Estimates, from a fitted model

ML-estimated temperature of fusion [K]
Tl3HgCl6: 567
P5W: 1440
Cu<sub>0.4</sub>Ag<sub>0.6</sub>I: 730
Rb<sub>2</sub>ZrTlI<sub>7</sub>: 824
S<sub>3</sub>Sn: 912
NaCdF<sub>3</sub> (Pm-3m): 1133
KZn2F3: 860
EuCdAsS<sub>4</sub>: 1086